# ML estimates for materials that may not exist (not first-principles results)

Task: estimate the ML-DFT-r2SCAN result for Al3Au8InV (space group I4/mmm, No. 139).
Answer: luminous transmittance of a 10 nm thick film 20.9 %